A fitted model's guesses for materials that may not exist (not first-principles results):

With ML-r2SCAN, we obtain for tetragonal ErTeF (No. 129) an electronic dielectric constant of 7.53.
Calculations on the tetragonal RuRhGe₃(112) surface (No. 116) with ML-r2SCAN yield a vacuum work function of 4.62 eV.
With an ML model of a dielectric-dependent hybrid + SOC, we obtain for the La₀.₅Bi₀.₅Sc₀.₅In₀.₅O₃/BiYO₃ heterojunction, strained to K₀.₅Ag₀.₅NbO₃ (001) (remark: this method failed a lab check) a ΔE_v (first layer relative to the second layer) of -0.37 eV.
With ML-RPBE, we obtain for the tetragonal Ta₄S₅(201) surface (No. 137) a DFT (RPBE) adsorption energy for C* of 1.90 eV.
Calculations on ErRhIn (Pnma) with ML-r2SCAN yield a bulk modulus B of 109 GPa.
Calculations on the hexagonal BeTe(11-20) surface (No. 186) with an ML model of the study of adsorption in HSE06+D4 (starting from r²SCAN's structures) yield an energy of adsorption of CO from the D4-corrected HSE06 hybrid functional of -0.88 eV.
With ML-r2SCAN, we obtain for the orthorhombic Y₂Mn₁₀Fe₅Ni₆Pt(010) surface (No. 62) a vacuum work function of 3.77 eV.
Calculations on a film of Na(110) on Al₂O₃(11−20) (corundum structure) with ML-r²SCAN+rVV10 with HSE06 band edges yield a φ_Bn of 2.29 eV.
With ML-r2SCAN, we obtain for the (001) surface of BiCuW2O8 (C2/m) an ionization energy of 4.91 eV.
With ML-r²SCAN+rVV10, we obtain for the TiTe₂/monolayer MoSi₂N₄ contact a rigid work of separation of 0.28 J/m^2.
Calculations on triclinic ordered Hf₀.₈₇₅Ti₀.₁₂₅O₂ (No. 2) with ML-r2SCAN yield an electronic dielectric constant of 4.81.
Calculations on tetragonal Pb₂TlSbO₆ (No. 87) with ML-r2SCAN yield an electronic dielectric constant of 6.14.
With ML-r2SCAN, we obtain for Al with In in solid solution (750 K) a free energy of solute segregation to grain boundaries of -0.50 eV.
With ML-r2SCAN, we obtain for Ca in Al at 450 K a free energy of solute segregation to grain boundaries of -1.12 eV.
With ML-r2SCAN, we obtain for a neutral sulfur-site vacancy in triclinic CaTiS₃ (No. 1) (S-rich limit) an E_f of 2.14 eV.
Calculations on a neutral sulfur-site vacancy in rhombohedral Bi₂TeS₂ (No. 160) (S-rich limit) with ML-r2SCAN yield an E_f of 1.80 eV.